crystal, functional, remark, work of separation [J m⁻²]
film of SiTe2(01-11) [P-3m1] on Cu2HgGeS4(110) [I-42m], ML-r2SCAN+rVV10, this method failed a lab check, 0.49